Estimated by a model fitted to DFT

monoclinic HfO2, defect pair of Ta incorporated on the Hf sublattice and Re incorporated on the Hf sublattice (Ta_Hf–Re_Hf) by ML-HSE06 hybrid DFT => E_b (Re_Hf[−] + Ta_Hf[0] → (Re_Hf–Ta_Hf)[−], energy cost of separating the pair) 0.33 eV